ML estimates (not calculations)

Ru [P63/mmc], dilute Ag solute by ML-r2SCAN → heat of solution from its element 2.03 eV
YZrGa6(100) [P4/mmm, no. 123] by ML-r2SCAN → surface energy 1.01 J/m2